Task: estimate the ML-r2SCAN with HSE06's shift result for amorphous B₀.₅₆C₀.₂₉Ti₀.₁₅ (density 2.530 g/cm³) (remark: a learned potential made the glass; this method failed a lab check).
Answer: refractive index at 633 nm 3.2